| formula | space group | theory | mean electron mass [electron masses] |
|---|---|---|---|
| ZnCsRb<sub>2</sub>Cl<sub>5</sub> | I4/mcm, no. 140 | ML-r²SCAN+rVV10 | 0.47 |
| BiSbS<sub>3</sub> | R3m, no. 160 | ML-HSE06 with spin-orbit coupling where it matters, over all directions | 0.260 |
| C<sub>9</sub>H<sub>7</sub>FO<sub>2</sub>S | P-1, no. 2 | ML-r²SCAN | 6.1 |
| Na6OTe2 | P-3m1 | ML-r²SCAN+rVV10 | 0.228 |
| MoK<sub>3</sub>F<sub>7</sub> | Cm, no. 8 | ML-r²SCAN+U | 14.1 |
| VSr<sub>5</sub>N<sub>5</sub> | Pbcm, no. 57 | ML-r²SCAN | 0.52 |
| Mg<sub>4</sub>CN<sub>4</sub> | Pnma, no. 62 | ML-r²SCAN, without spin-orbit coupling, over all directions | 0.40 |
| C19H13NO | P-1 | ML-r²SCAN | 6.0 |
| C<sub>22</sub>H<sub>34</sub>Cu<sub>2</sub>Br<sub>2</sub>O<sub>4</sub>Se<sub>4</sub> | C2/m, no. 12 | ML-r²SCAN+rVV10 | 12.1 |
| Pa<sub>2</sub>NaCs<sub>3</sub>Te<sub>6</sub> | C2/m, no. 12 | ML-r²SCAN+rVV10 | 17.5 |
| PaLiCsO<sub>3</sub> | Cmcm, no. 63 | ML-r²SCAN | 2.11 |
| barium selenide | Fm-3m, no. 225 | ML-r²SCAN | 0.41 |
| Rb2OsO2Cl4 | I4/mmm | ML-r²SCAN+rVV10 | 4.1 |
| ZrGaYO<sub>5</sub> | C2/c, no. 15 | ML-r²SCAN | 0.55 |
| ScGa<sub>2</sub>BiO<sub>6</sub> | R3, no. 146 | ML-r²SCAN | 0.98 |
| Ga2SiO5 | Cmcm | ML-r²SCAN | 0.36 |
| VMgCsF<sub>6</sub> | Imma, no. 74 | ML-r²SCAN+U | 23.5 |
| triclinic Cs3Lu(PO4)2 | No. 2 | ML-r²SCAN | 0.46 |
| AlSrRbH<sub>6</sub> | Imma, no. 74 | ML-r²SCAN | 0.48 |
| Ba2TiS4 | Pnma | ML-r²SCAN | 1.33 |
| SiSe<sub>2</sub>O<sub>8</sub> | P6<sub>3</sub>, no. 173 | ML-r²SCAN+rVV10 | 0.62 |
| Ba4LaAl2BiS10 | Pnma | ML-r²SCAN+rVV10 | 1.81 |
| Cr<sub>5</sub>Ta<sub>3</sub>Zr<sub>3</sub>P<sub>2</sub>O<sub>26</sub> | Pnnm, no. 58 | ML-r²SCAN+U | 4.0 |
| KCuThTe3 | Cmcm | ML-r²SCAN+rVV10 | 0.83 |